| Crystal | Space group | Case | Functional | E_vac − E_VBM [eV] |
|---|---|---|---|---|
| (130)-oriented Zn2Cd2GeS5 surface | C2 | from the bulk band edges | ML-HSE06 | 5.79 |